1. Fe₂HfSe₄ (space group P1̄): ML-r²SCAN+rVV10 effective mass of electrons 1.42 m_0
2. RbBaScCl₆ (space group P3̄1c): ML-r²SCAN+rVV10 effective mass of electrons 29 m_0
3. Ca₂(BO₃)(OH) (space group C2/m): ML-r²SCAN effective mass of electrons 0.59 m_0
4. Ag3PdF6 (space group Fmmm): ML-r²SCAN effective mass of electrons 2.36 m_0
5. KLuGe2O6 (space group C2/c): ML-r²SCAN effective mass of electrons 0.44 m_0
6. MgCd₂Sn₃F₁₈ (space group I4̄): ML-r²SCAN effective mass of electrons 0.56 m_0
7. K₃ZnCl₅ (space group I4/mcm): ML-r²SCAN+rVV10 effective mass of electrons 0.48 m_0
8. Ba₈Y₂Bi₆Se₁₁S₁₀ (space group Cmc2₁): ML-r²SCAN+rVV10 effective mass of electrons 0.32 m_0